# Values estimated by a neural network for possibly hypothetical materials

According to ML-r2SCAN, triclinic CoPd7Si8 in P-1, No. 2 has a plasma frequency of 4.05 eV.
At the ML-HSE06 level, amorphous Si56Al23Ti21 oxide (remark: a learned potential made the glass) shows an estimated gap with tail states of 4.48 eV.
At the ML-r²SCAN+rVV10 level, amorphous Si0.75Al0.21Ca0.04O1.86 (remark: a learned potential made the glass) shows a formation energy of -3.02 eV/atom.
According to ML-r2SCAN, the (010) surface plane of triclinic BeBr6Ca4H6Mg in P-1, No. 2 has a surface energy of 0.23 J/m².